monoclinic La$_5$O$_4$F$_7$ (C2) | ML-r2SCAN meta-GGA | vibrational free energy (100 K): 42 meV/atom
hexagonal La$_9$Pd$_4$RhAu$_{10}$ (P6$_3$/mmc) | ML-r2SCAN meta-GGA | Poisson ratio: 0.37
hexagonal Zr$_3$Al$_3$C$_5$ (P6$_3$/mmc) | ML-r2SCAN meta-GGA | states at Fermi level: 0.08 per eV per atom
orthorhombic AsOF (Pna2$_1$) | ML-r2SCAN+rVV10 shifted to the HSE06 gap | direct absorption at 589 nm: 0 per μm
orthorhombic BaSi$_{15}$Sn$_2$Pd$_5$ (Pmm2) | ML-r2SCAN meta-GGA | interband ε2 (2 eV): 22
MgCd2P2 (P42/nmc) | ML-r2SCAN meta-GGA | Young's modulus: 70 GPa
rhombohedral Na$_2$LiVCl$_6$ (R3) | ML-r2SCAN+U shifted to the HSE06 gap | onset of direct absorption at 1 per μm: 3.2 eV
orthorhombic PtGeTe (Pca2$_1$) | ML-r2SCAN meta-GGA | reflectance (dip in reflectance): 52 %
rhombohedral Cs$_3$Rb$_2$AgBi$_2$ (R$\bar{3}$m) | ML-r2SCAN meta-GGA | r2SCAN gap without the coupling: 1.0 eV
monoclinic Ba$_3$Al$_2$O$_5$F$_2$ (Pc) | ML-r2SCAN + spin-orbit coupling | conduction spin splitting coefficient α: 0.065 eV Å
Na(110) in contact with Sn-terminated 211 MAX-structured Ti$_2$SnC(0001) | ML-r2SCAN+rVV10 (remark: this method failed a lab check) | contact angle: 0 degrees
Sr6Mg12Al2VIn9 (Cmcm) | ML-r2SCAN meta-GGA | interband ε2 (1.25 eV): 33
hexagonal BiSbO$_2$S (P$\bar{6}$m2) | ML-r2SCAN meta-GGA | gap slope with pressure: -2 meV/GPa
monoclinic Zr$_4$FeMnP$_2$ (Pm) | ML-r2SCAN meta-GGA | resistivity times mean free path: 31 ×10⁻¹⁶ Ω m²
monoclinic C$_5$H$_7$NO$_2$ (P2$_1$/c) | ML-r2SCAN+rVV10 shifted to the HSE06 gap | refractive index at long wavelengths: 1.7
NbPdIn (P-6m2) | ML-r2SCAN meta-GGA | density: 10 g/cm³